Machine-learning estimates, not calculations

Si-I, pair made of interstitial vanadium and a substitutional P atom by estimated DFT-HSE06 → binding energy (positive if they attract) (P_Si(+1) + vanadium_i(0) → P_Si–vanadium_i(+1)) 0.19 eV
monoclinic HfO2 (P21/c), Y on Hf's site next to interstitial Ni by ML-estimated DFT-HSE06 → binding energy (positive if they attract) (Y_Hf(-1) + Ni_i(-1) → Y_Hf–Ni_i(-2)) 0.06 eV